At the ML-DFT (r2SCAN) level, MgTi$_{3}$O$_{6}$ (space group Ia$\bar{3}$, #206) shows a free-carrier plasma frequency of 1.26 eV.
According to ML-DFT (r2SCAN), ThFe$_{2}$Co$_{3}$ (space group P4mm, #99) has a free-carrier plasma frequency of 3.26 eV.
According to ML-DFT (r2SCAN), RhPd$_{2}$C$_{5}$ (space group I4/mmm, #139) has a free-carrier plasma frequency of 4.68 eV.
At the ML-DFT (r2SCAN) level, RbSrNb$_{2}$O$_{6}$ (space group P4/mmm, #123) shows a free-carrier plasma frequency of 3.65 eV.
At the ML-DFT (r2SCAN) level, La3Y3Ge2 (space group Cmcm) shows a free-carrier plasma frequency of 1.59 eV.
According to ML-DFT (r2SCAN), ZrNbNiSi2 (space group C2/m) has a free-carrier plasma frequency of 2.71 eV.
According to ML-DFT (r2SCAN), Ru$_{2}$CuIn$_{3}$ (space group P4/mmm, #123) has a free-carrier plasma frequency of 4.23 eV.
At the ML-DFT (r2SCAN) level, ZrTiCr$_{2}$Sb$_{2}$ (space group Cm, #8) shows a free-carrier plasma frequency of 1.57 eV.
At the ML-DFT (r2SCAN) level, La$_{5}$Y$_{3}$Sc$_{6}$Cu$_{26}$ (space group P4/mmm, #123) shows a free-carrier plasma frequency of 3.26 eV.
At the ML-DFT (r2SCAN) level, Pd$_{13}$Al$_{5}$ (space group Pm, #6) shows a free-carrier plasma frequency of 3.44 eV.
According to ML-DFT (r2SCAN), BaLaPt$_{4}$ (space group F$\bar{4}$3m, #216) has a free-carrier plasma frequency of 4.01 eV.
According to ML-DFT (r2SCAN), Ag$_{7}$Zn$_{2}$Al$_{3}$ (space group P2/m, #10) has a free-carrier plasma frequency of 6.35 eV.
According to ML-DFT (r2SCAN), BaYPd$_{10}$Pt$_{5}$ (space group P$\bar{3}$m1, #164) has a free-carrier plasma frequency of 3.10 eV.
According to ML-DFT (r2SCAN), Ca$_{3}$Rh$_{3}$Si$_{2}$ (space group Pnma, #62) has a free-carrier plasma frequency of 2.40 eV.
According to ML-DFT (r2SCAN), CuGa6Al2 (space group C2/m) has a free-carrier plasma frequency of 7.88 eV.
At the ML-DFT (r2SCAN) level, YAlSi (space group Pnma) shows a free-carrier plasma frequency of 2.66 eV.
At the ML-DFT (r2SCAN) level, IrAlSn$_{4}$ (space group C2/m, #12) shows a free-carrier plasma frequency of 4.28 eV.
According to ML-r²SCAN, from the Fermi surface, InZr3Se6 (space group P-3m1) has an average plasma frequency ω$_{p}$ of 2.32 eV.
At the ML-DFT (r2SCAN) level, Sr$_{2}$Ni$_{4}$GaAl (space group P1, #1) shows a free-carrier plasma frequency of 3.25 eV.
According to ML-DFT (r2SCAN), CaYMg$_{6}$ (space group P4/mmm, #123) has a free-carrier plasma frequency of 4.63 eV.
According to ML-DFT (r2SCAN), BiZn$_{13}$ (space group Fm$\bar{3}$c, #226) has a free-carrier plasma frequency of 3.90 eV.
At the ML-DFT (r2SCAN) level, TaNbCrRu (space group F$\bar{4}$3m, #216) shows a free-carrier plasma frequency of 3.89 eV.
At the ML-DFT (r2SCAN) level, W$_{3}$Cr$_{2}$Ru (space group P4/mmm, #123) shows a free-carrier plasma frequency of 4.67 eV.
At the ML-DFT (r2SCAN) level, V$_{2}$PtRu$_{6}$ (space group C2/m, #12) shows a free-carrier plasma frequency of 4.12 eV.